Values estimated by a neural network for materials that may not exist.

[ML-r²SCAN+rVV10] amorphous Mg19Te50Se31 (remark: a learned potential made the glass): Young's modulus = 24.1 GPa
[ML-r²SCAN+rVV10] ML WSe2/1T-TaSe2: unrelaxed work of separation = 0.30 J/m²
[ML-HSE06] Ba2MoTa2GeO12 in P3: static permittivity = 15.6
[ML-r2SCAN] a-SiO2/a-HfO2 interface with B–Hg oxide interlayer (cation ratio 50:50) (remark: a learned potential made the glass; this method failed a lab check; the HfO2 is largely crystalline): threshold shift = -0.678 V
[ML-HSE06] AgCrO2 in R3m: electronic permittivity = 5.93
[an ML model of a dielectric-dependent hybrid + SOC] BiAl0.75Sc0.25O3/KNbO3 on AgNbO3(001) (remark: this method failed a lab check): hole barrier from the first layer into the second = 0.63 eV
[ML-r²SCAN with HSE06 band edges] Ni5Ga3 on a Si (100) substrate, with segregated Pt (remark: this method failed a lab check): electron barrier = 0.64 eV
[ML-r²SCAN+rVV10] ZrTe3 (10-1) (P2_1/m)/HfO2 (010) (Pbca) (remark: this method failed a lab check): work of separation = 0.58 J/m²
[ML-r²SCAN+U+rVV10] Ca8BePd3O12 in R-3 (remark: without LO-TO splitting): top optical phonon = 713 cm-1
[ML-r2SCAN] LiSi2BO6 in P2_1, silicon–lithium anti-site defect pair, charge: 0: energy to exchange two nearby atoms = 4.65 eV
[ML-r²SCAN+rVV10 with HSE06 band edges] SrSi6N8 (100) (Imm2)/SnF4 (001) (I4/mmm) heterojunction: valence offset (film less substrate) = 3.89 eV
[an ML model of the study of adsorption in HSE06 (starting from r²SCAN's structures)] Cr32Ni3Al (110) surface in P4mm: adsorption energy of CO by HSE06 = -2.28 eV
[ML-r2SCAN] CaMg3Ti4O12 in R3: hole mass = 5.4 m_e
[ML-r²SCAN+rVV10] Y3ErIn4As4 in P2/m: plasma frequency = 3.44 eV
[ML-r²SCAN with HSE06 band edges] ZnRh2O4 in Fd-3m, Cu on Rh's site, in the growth that favours it most (remark: further charges may be stable): formation energy with Fermi level in mid gap = 0.38 eV
[ML-PBEsol+U] Ra3CaIrO6 in R-3c (remark: without LO-TO splitting): top optical phonon = 562 cm-1
[ML-r2SCAN] Ta7In2MoN6 in Cmce: predicted band gap = 0.00 eV
[ML-HSE06] NaLiCaCl4 in Imma: predicted band gap = 6.73 eV
[ML-r²SCAN+rVV10] GeAsSe (001) (Pnna)/B6P (10-11) (R-3m), coincidence cell 2 (remark: this method failed a lab check): work of separation = 1.31 J/m²
[ML-r2SCAN] amorphous Si82Sr11Al7 oxide (remark: a learned potential made the glass): static dielectric constant = 5.14
[ML-r²SCAN with HSE06 band edges] LaC2 on a GaN (0001) substrate (remark: this method failed a lab check): electron barrier = 0.40 eV
[ML-r²SCAN+rVV10] corundum-structured Ga2O3 (0001) with an Ir (001) overlayer (remark: this method failed a lab check): work of separation = 1.63 J/m²
[ML-r²SCAN+rVV10] YNI bilayer (remark: this method failed a lab check): work of separation = 0.233 J/m²
[ML-r²SCAN with HSE06 band edges] Ba10Ca3La4Nb2As16 in P-1, Ba antisite on the Ca site (Ba_{Ca}), Δμ at the growth limit of lowest defect ΔHf (remark: further charges may be stable): formation energy with Fermi level in mid gap = 0.24 eV
[ML-HSE06] La2CI2 in P-3m1: predicted band gap = 1.03 eV
[ML-r2SCAN] Ra6Ga3Ge3N11 in Cm (remark: without LO-TO splitting): top optical phonon = 743 cm-1
[ML-r²SCAN+rVV10] MgBe2S3 in P2/m: bulk modulus = 80 GPa
[ML-r²SCAN with HSE06 band edges] Cu3In2GaSe6 in C2, Zn on Cu's site (remark: further charges may be stable): transition level above valence band (+1/0) = 0.93 eV
[ML-r2SCAN] Ba5As3O12 in P2_1/c: energy of formation = -2.47 eV/atom
[ML-r²SCAN+rVV10] BiTeSe in C2/m, (100) surface, from the bulk band edges: ionization energy = 4.98 eV
[ML-HSEsol] BaPbGe2S6 in Pmn2_1: electronic permittivity = 5.65
[ML-r²SCAN+rVV10 with HSE06 band edges] FeRh (110) (Pm-3m) on a ScPO4 (110) (I4_1/amd) substrate (remark: this method failed a lab check): electron barrier = 2.10 eV